| Formula | Space group | System | Functional | Remark | Result |
|---|---|---|---|---|---|
| amorphous Y34Si34La32 oxide | - | - | ML-r²SCAN | a learned potential made the glass | static k value 16 |
| BaSbSe3 (2L) | - | - | ML-r2SCAN+rVV10 | this method failed a lab check | separation energy per unit area 0.34 J m⁻² |
| AlMn2Ge2 (111) surface | P4/mmm | - | ML-r²SCAN | - | work function φ 4.4 eV |
| P-3m1 SrZn2As2(0001) on Fd-3m C(100), fit 4 | - | - | ML-r2SCAN+rVV10 with HSE06 band edges | - | barrier height for holes going from SrZn2As2 to C 0.5 eV |
| sodium metaborate | I41/amd | - | ML-r²SCAN | - | conduction-band effective mass 0.6 m_0 |
| Y4GePS2 | P1 | - | ML-PBEsol | - | elastic shear modulus 56 GPa |
| magnesium(0001)/calcium titanate (001) (orthorhombic perovskite structure) | - | - | ML-r2SCAN+rVV10 with HSE06 band edges | - | n-SBH 0.0 eV |
| VTi2Sm3O11 | Cc | nitrogen substituting for oxygen (N_O) | ML-r2SCAN with HSE06 band edges | further charges may be stable; 4f levels left out | (0/+1) thermodynamic transition level above the valence band edge 1.7 eV |
| Au3Se4 (0001) surface | R-3m | - | ML-RPBE | - | RPBE-calculated hydrogen adsorption energy ΔE_H* 0.2 eV |
| a-Sr0.57Hf0.24B0.19O1.335 | - | - | ML-r2SCAN+rVV10 | a learned potential made the glass | ρ 5.3 g/cc |
| PdBi2 on AlGaN2(10-10) | - | - | ML-r²SCAN | - | areal energy density of the interface 2.0 J m⁻² |
| tetragonal InGaP2(100) [zincblende (110)] deposited on trigonal CaCd2Sb2(01-11), fit 2 | - | - | ML-r2SCAN+rVV10 | this method failed a lab check | work of separation per unit area 0.6 J m⁻² |